Approximate values from a learned model for possibly hypothetical materials (not simulated directly):

Crystal	Theory	Result
Fm-3m HoS(100) on P4/mmm TiAlN2(001) [rock salt (100)]	ML-r2SCAN+rVV10	work function difference (HoS minus TiAlN₂) 0.8 eV
TaNi₃(001) on Al(100)	ML-r2SCAN+rVV10	work function difference (TaNi₃ minus Al) 0.7 eV
Mo₂B(101) on CoSi₂(110)	ML-r2SCAN+rVV10	work function difference (Mo₂B minus CoSi₂) -0.9 eV
I41md NbP(001) on Fm-3m Co2FeAl(110)	ML-r2SCAN+rVV10	work function difference (NbP minus Co₂FeAl) -0.6 eV
Pt₂Si(100) on NdSe(100)	ML-r2SCAN+rVV10	work function difference (Pt₂Si minus NdSe) 2.8 eV
P41212 Ti5Si4(100) on Fm-3m TiC(100)	ML-r2SCAN+rVV10	work function difference (Ti₅Si₄ minus TiC) -0.7 eV
P-3m1 Sc2C(0001) on P6422 TaSi2(10-10), fit 2	ML-r2SCAN+rVV10	work function difference (Sc₂C minus TaSi₂) 0.0 eV
Ti₉Se₂(010) on Fe(110)	ML-r2SCAN+rVV10	work function difference (Ti₉Se₂ minus Fe) -1.0 eV
ZrSiSe(001) on Ni₃Ge(100), fit 3	ML-r2SCAN+rVV10	work function difference (ZrSiSe minus Ni₃Ge) -0.1 eV
β-Co(111) on Sr(0001)	ML-r2SCAN+rVV10	work function difference (Co minus Sr) 2.3 eV
NbC(100) on WN(101̄0)	ML-r2SCAN+rVV10	work function difference (NbC minus WN) -1.4 eV
ThTe(110) on TiN(100)	ML-r2SCAN+rVV10	work function difference (ThTe minus TiN) -0.2 eV
V₂B₃(111) on TaN(112̄0) (P6̄2m)	ML-r2SCAN+rVV10	work function difference (V₂B₃ minus TaN) -1.0 eV
Cu(110) on Au(111), fit 2	ML-r2SCAN+rVV10	work function difference (Cu minus Au) -0.7 eV
PtSi(101) on Ga(001)	ML-r2SCAN+rVV10	work function difference (PtSi minus Ga) 0.9 eV
TiW(111) [bcc (111)] on RhSi(110)	ML-r2SCAN+rVV10	work function difference (TiW minus RhSi) -1.5 eV
I4/mmm In(101) on P4/mmm TiAl(110)	ML-r2SCAN+rVV10	work function difference (In minus TiAl) -0.2 eV
NbSe₂(0001) on PdCoO₂(011̄2)	ML-r2SCAN+rVV10	work function difference (NbSe₂ minus PdCoO₂) 0.8 eV
Bi₃Se₄(0001) on TbAs(100)	ML-r2SCAN+rVV10	work function difference (Bi₃Se₄ minus TbAs) 0.7 eV
NiSi(011) on Rh(111), fit 3	ML-r2SCAN+rVV10	work function difference (NiSi minus Rh) -0.4 eV
FeAl₃Si₂(001) on TbZn(111)	ML-r2SCAN+rVV10	work function difference (FeAl₃Si₂ minus TbZn) 1.3 eV
Fm-3m Au(111) on Fm-3m NdS(100)	ML-r2SCAN+rVV10	work function difference (Au minus NdS) 2.9 eV
TaB(010) on SrSn(010)	ML-r2SCAN+rVV10	work function difference (TaB minus SrSn) 2.3 eV
La₁₀Si₈O₃(101̄0) on V₃B₄(001), fit 3	ML-r2SCAN+rVV10	work function difference (La₁₀Si₈O₃ minus V₃B₄) -1.1 eV